an ML model of a dielectric-dependent hybrid + spin-orbit coupling predicts that BaSnO3/BiInO3 on Ba0.5Sr0.5Sn0.25Ge0.75O3(001) (remark: this method failed a lab check) has a CBM of BiInO$_{3}$ relative to BaSnO$_{3}$ of 1.4 eV.
an ML model of a dielectric-dependent hybrid + spin-orbit coupling gives the Ba$_{0.5}$Sr$_{0.5}$Hf$_{0.25}$Sn$_{0.75}$O$_{3}$–Y$_{x}$Bi$_{1-x}$ScO$_{3}$ (x = 0.5) heterointerface grown on BaHf$_{0.25}$Ti$_{0.75}$O$_{3}$(001) (remark: this method failed a lab check) a CBM of Y$_{0.5}$Bi$_{0.5}$ScO$_{3}$ relative to Ba$_{0.5}$Sr$_{0.5}$Hf$_{0.25}$Sn$_{0.75}$O$_{3}$ of 0.8 eV.
an ML model of a dielectric-dependent hybrid + spin-orbit coupling gives the YScO$_{3}$–Ba$_{0.5}$Sr$_{0.5}$Sn$_{0.25}$Ti$_{0.75}$O$_{3}$ heterointerface grown on BiSc$_{0.25}$Lu$_{0.75}$O$_{3}$(001) (remark: this method failed a lab check) a CBM of Ba$_{0.5}$Sr$_{0.5}$Sn$_{0.25}$Ti$_{0.75}$O$_{3}$ relative to YScO$_{3}$ of -2.8 eV.
an ML model of a dielectric-dependent hybrid + spin-orbit coupling predicts that LaAl0.25Y0.75O3/KNbO3 on YInO3(001) (remark: this method failed a lab check) has a CBM of KNbO$_{3}$ relative to LaAl$_{0.25}$Y$_{0.75}$O$_{3}$ of -3.7 eV.
an ML model of a dielectric-dependent hybrid + spin-orbit coupling predicts that the AgTaO$_{3}$–LaAlO$_{3}$ heterointerface grown on LSAT(001) (remark: this method failed a lab check) has a CBM of LaAlO$_{3}$ relative to AgTaO$_{3}$ of 1.6 eV.
an ML model of a dielectric-dependent hybrid + spin-orbit coupling predicts that the PbSnO$_{3}$–Ba$_{x}$Pb$_{1-x}$TiO$_{3}$ (x = 0.5) heterointerface grown on KNbO$_{3}$(001) (remark: this method failed a lab check) has a CBM of Ba$_{0.5}$Pb$_{0.5}$TiO$_{3}$ relative to PbSnO$_{3}$ of -0.2 eV.
an ML model of a dielectric-dependent hybrid + spin-orbit coupling gives the Ba$_{x}$Pb$_{1-x}$HfO$_{3}$ (x = 0.5)–SrZr$_{x}$Sn$_{1-x}$O$_{3}$ (x = 0.25) heterointerface grown on CaZrO$_{3}$(001) (remark: this method failed a lab check) a CBM of SrZr$_{0.25}$Sn$_{0.75}$O$_{3}$ relative to Ba$_{0.5}$Pb$_{0.5}$HfO$_{3}$ of 0.5 eV.
an ML model of a dielectric-dependent hybrid + spin-orbit coupling gives KTa0.5Sb0.5O3/K0.5Na0.5TaO3 on CaZr0.75Ti0.25O3(001) (remark: this method failed a lab check) a CBM of K$_{0.5}$Na$_{0.5}$TaO$_{3}$ relative to KTa$_{0.5}$Sb$_{0.5}$O$_{3}$ of -0.8 eV.